Estimates, from a fitted model

Columns: ML-estimated Debye characteristic temperature [K]; ML-estimated hardness [gigapascals]; ML-estimated formation enthalpy [eV/atom]; ML-estimated atomic volume Ω [Å³/atom]
VPbSe2 | 170, 1.7, -0.70, 22.5
NiSi2Zr | 520, 9, -0.79, 14.80
BeLaSb2 | 260, 3.3, -0.74, 24.7
NiY2 | 230, 2.6, -0.31, 24.2
CeNb2Ge2O | 320, 7.0, -1.3, 17.54
TiHfVAs3 | 360, 6.0, -0.9, 17.20
Ge4MgRhSi2 | 350, 6.2, -0.23, 17.85
BaAu0.49Al0.51Ge | 220, 3.2, -0.66, 27.7
Yb0.75Ce0.25AgCu4 | 270, 4.7, -0.18, 15.30
Al2BaP2 (space group P63/mmc) | 370, 4.3, -0.9, 24.0
DyFe1.7Al1.3 | 340, 6.1, -0.33, 16.82
CuKP2 | 300, 3.1, -0.36, 22.3
Tl0.94Mo3S2.7Se0.3 (space group P63/m) | 210, 2.4, -0.60, 20.8
GdReO4 | 410, 10, -2.7, 12.56
BSnW (space group Cmcm) | 370, 10, -0.10, 14.38
Al3V5 | 470, 5.7, -0.24, 14.37
CaMg2P2 | 470, 4.8, -1.1, 21.7
AgAs2SbSr3Zn | 250, 3.0, -0.9, 27.2
LiSb2Sn2 | 190, 1.8, -0.21, 26.8
Cu2O2TiZn | 350, 5.7, -1.4, 11.74
Ba7Fe13 | 170, 2.6, 0.19, 23.4
PrCu2TaSe4 (space group P-42m) | 200, 2.7, -1.0, 23.1
Be3Sb7 | 290, 4.1, -0.03, 25.0
Pd0.1Rh0.9 | 440, 1.3, 0.01, 13.89
Ge2LaSi2 (space group I4/mmm) | 320, 4.3, -0.43, 20.6
EuNbNi | 220, 3.1, -0.17, 20.1
Sn2Cu2Ni(SO)2 | 260, 2.6, -0.77, 15.92
BaCuO4Pr | 380, 6.7, -2.5, 14.18
Nb8Si41 | 660, 10, -0.28, 15.19
Mn0.96Zn0.04Cu0.4Se2 | 230, 2.3, -0.55, 20.5
Cr1.91Mn0.09GeC | 480, 3.0, -0.14, 11.39
V2.4Mn0.6Rh5 (space group Amm2) | 390, 4.9, -0.36, 13.63